Estimates, from a fitted model

Columns: ML-estimated Poisson coefficient; ML-estimated melting temperature [K]; ML-estimated highest Raman-active frequency [cm⁻¹]; ML-estimated Debye temperature [K]
Te4VRh2 [#12] 0.28 1134 272 192
Dy2Al2CoO7 0.28 2034 778 554
B6H13O0.1C2.9N4 0.26 454 3144 394
Rb2Tl2H2O5 0.33 813 1794 192
Sr5Al6O14 [#14] 0.29 2013 905 456
TiC0.12N0.88 0.22 3073 647 876
V0.4Ta0.6N0.964 [#225] 0.29 2632 602 456
Fe3N0.7C0.3 0.33 1299 764 397
Sm2In0.4Al0.6B2 0.21 1609 665 370
Gd2Al2CaO7 0.25 2125 745 587
HfTa2 [#227] 0.35 2568 189 185
HfC0.799N0.141 0.18 3908 613 535
ZnIF 0.27 805 396 175
IrGe3 0.30 1177 257 291
V0.2Mo0.8 0.31 2506 283 445
Sr3Dy2Sc2WO12 0.27 2329 785 442
Cu3Pd8 0.37 1492 232 292
Ba0.92Ni4Sb5.1Sn6.9 0.27 1071 206 264
Hf0.4Ti0.6N0.96 0.24 3150 594 601
LaCu 0.37 972 126 170
Sr3Sm6Fe8O24 0.29 1876 672 463
Be3Pd2 0.29 1646 591 474
Eu2SrGa2O7 0.28 1891 694 425
Sn3As2Se3S6 0.24 802 358 202
HfF2 0.30 1484 447 313
ZrC0.192N0.768 0.23 3363 560 594
CsLi2 0.28 429 267 114
Ti0.98Ga0.02 0.32 1801 230 409
Rb2Sn4Au 0.29 739 200 143
Mg2.94Cd0.06Sb0.995Bi0.995Te0.01 0.34 1112 247 193
MoS3 [#33] 0.24 994 547 276
Ti3Si2Ge 0.23 2008 456 589